Machine-learning estimates, not calculations

| Compound | Symmetry | System | Functional | Result |
|---|---|---|---|---|
| θ-Al2O3 | C2/m | complex of a chlorine atom occupying an oxygen site and fluorine on the oxygen site | ML-predicted HSE06 | binding energy for Cl_O(+1) + F_O(+1) → Cl_O–F_O(+2) -0.28 eV |
| monoclinic ZrO2 | P21/c | interstitial O as a nearest neighbour of a single Co interstitial | ML-predicted HSE06 | energy gain upon Co_i(+2) + O_i(-2) → Co_i–O_i(0) 1.28 eV |
| wurtzite GaN | P63mc | Mg_Ga-Mn_i complex | surrogate HSE06 | binding energy (positive if they attract) (Fermi level at the valence band's top) 1.96 eV |
| polar orthorhombic HfO2 | - | B at a site normally held by Hf next to Si occupying one Hf site | ML-estimated HSE06 | fixed-charge binding energy (q = -5) 0.18 eV |
| C | Fd-3m | nearest-neighbor pair of Te on the C site and P replacing a C atom | ML-predicted HSE06 | pair binding energy at total charge +1 -0.51 eV |
| BN | F-43m | Ba on B's site next to Cl on N's site | ML-estimated HSE06 | defect-pair binding energy for Ba_B(-1) + Cl_N(0) → Ba_B–Cl_N(-1) 1.47 eV |
| zircon, ZrSiO4 | - | vacancy of Zr next to a vacancy of Zr | ML-predicted HSE06 | energy lowering upon pairing, v_Zr(-2) + v_Zr(0) → v_Zr–v_Zr(-2) 1.68 eV |
| anatase TiO2 | - | Mo occupying one Ti site as a nearest neighbour of a single P atom replacing Ti | surrogate HSE06 | energy lowering upon pairing, Mo_Ti(0) + P_Ti(+1) → Mo_Ti–P_Ti(+1) 0.13 eV |
| bulk 2H-WS2 | - | nearest-neighbor pair of a H_i interstitial and Ni on the W site | estimated HSE06 | binding energy for Ni_W(-2) + H_i(0) → Ni_W–H_i(-2) 1.47 eV |
| β-Ga2O3 | - | Mn_i interstitial beside substitutional Mo on the Ga sublattice | estimated HSE06 | charge-conserving binding energy for Mo_Ga(+3) + Mn_i(+2) → Mo_Ga–Mn_i(+5) -1.87 eV |
| beta-Si3N4 | - | Ca_Si-Hf_Si pair | estimated HSE06 | pair binding energy (Ca_Si(-2) + Hf_Si(0) → Ca_Si–Hf_Si(-2)) 0.14 eV |
| diamond cubic Si | Fd-3m | Pt on Si's site next to interstitial vanadium (V, which isn't a vacancy) | ML-HSE | binding energy (positive if they attract) (between neutral defects) 1.6 eV |
| zinc-blende ZnS | - | complex of the Ni_i defect and substitutional B on the Zn site at nearest-neighbour separation | surrogate HSE06 | neutral binding energy 0.63 eV |
| wurtzite AlN | P63mc | Fe on Al's site next to Fe on Al's site | estimated HSE06 | stabilization energy of the pair in Fe_Al(-1) + Fe_Al(0) → Fe_Al–Fe_Al(-1) 0.28 eV |
| zinc-blende GaSb | - | Ba on Ga's site next to O on Sb's site | surrogate HSE06 | binding energy (positive if they attract) (Fermi level at the valence band's top) 1.63 eV |
| HfSiO4 | I41/amd | Mn_Hf-V_Si pair | ML-HSE06 | complex binding energy for total charge +2 0.82 eV |
| wurtzite ZnO | P63mc | Cl atom occupying an O site next to a Ga atom occupying an O site | surrogate HSE06 | energy gain upon Cl_O(+1) + Ga_O(-1) → Cl_O–Ga_O(0) 0.61 eV |
| zinc-blende AlAs | - | In_Al substitutional defect directly beside La substituting for Al | ML-HSE06 | binding energy (positive if they attract) (In_Al(0) + La_Al(0) → In_Al–La_Al(0)) -0.03 eV |
| germanium | - | Li_i-Na_i pair | ML-estimated HSE06 | binding energy (positive if they attract) (Li_i(+1) + Na_i(+1) + 2 e⁻ → Li_i–Na_i(0)) 0.05 eV |
| alpha-quartz GeO2 | P3121 | Mg atom occupying a Ge site next to a Ti_Ge substitution | ML-HSE06 | stabilization energy of the pair in Mg_Ge(-1) + Ti_Ge(0) → Mg_Ge–Ti_Ge(-1) 0.49 eV |
| rhombohedral LaAlO3 | R-3c | complex of Cu occupying one La site and Zn substituting for Al at nearest-neighbour separation | ML-HSE06 | pair binding energy at total charge -1 0.48 eV |
| zinc-blende InP | - | Si-on-In substitution next to a single W atom replacing In | ML-HSE06 | energy lowering upon pairing, Si_In(+1) + W_In(+1) → Si_In–W_In(+2) -0.18 eV |
| 4H-SiC | - | Be at a site normally held by C as a nearest neighbour of substitutional O on the C site | surrogate HSE06 | binding energy for Be_C(-2) + O_C(0) → Be_C–O_C(-2) 0.85 eV |
| ZB GaAs | - | W_Ga substitutional defect directly beside the Cl_i defect | estimated HSE06 | binding energy for E_F pinned at mid-gap 0.95 eV |